Q: What does ML-r2SCAN give for a NiAs/GaN(101̄0) stack?
A: The interfacial energy is 1.6 J m⁻².

Q: What does ML-r2SCAN give for the monoclinic MgAg₂S₃(1 0 1̄) surface (space group P2₁/c)?
A: The ionization potential is 5.3 eV.

Task: estimate the ML-HSE06 result for the orthorhombic MgSnN₂(0 1 0) surface (space group Pmn2₁) (from the bulk band edges).
Answer: ionization potential 5.8 eV

Task: estimate the ML-r2SCAN result for La5Ru2Ir (space group I4/mcm).
Answer: plasma frequency ωp 2.5 eV

Q: What does ML-r²SCAN+rVV10 give for bilayer NiTe (remark: this method failed a lab check)?
A: The work of separation is 0.61 J m⁻².

Q: What does ML-r²SCAN with hybrid band edges give for 4H-SiC with a Ti₀.₈Sr₀.₂O₁.₈ overlayer (remark: a learned potential made the glass; this method failed a lab check)?
A: The conduction band offset (CBO, barrier for electrons) is -0.3 eV.

Task: estimate the ML-r2SCAN result for triclinic AgBi₃SbSeO₅F₉ (space group P1).
Answer: effective mass of a hole (m*h) 10 mₑ

Q: What does ML-HSE06 give for a vacant Pb site (Va(Pb)) in triclinic PbZr₁₅O₃₂ (space group P1) (remark: further charges may be stable)?
A: The ε(+/0) − Ev is 1.6 eV.

Task: estimate the ML-r2SCAN result for the tetragonal LaRh₂Ge₂(1 0 5) surface (space group I4/mmm).
Answer: work function 3.5 eV

Task: estimate the ML-r²SCAN+rVV10 result for the Zn(0001)–NiSi₂(110) (fluorite type) interface (remark: this method failed a lab check).
Answer: work of separation 1.4 J m⁻²

Q: What does ML-r²SCAN+rVV10 give for triclinic C₁₀H₁₉N₂O₅P (space group P1̄)?
A: The E_form is -0.5 eV/atom.

Task: estimate the ML-r²SCAN with hybrid band edges result for Ge with a Ta₀.₉Al₀.₁O₂.₄ overlayer (remark: a learned potential made the glass; this method failed a lab check).
Answer: conduction band offset (CBO, barrier for electrons) 1.7 eV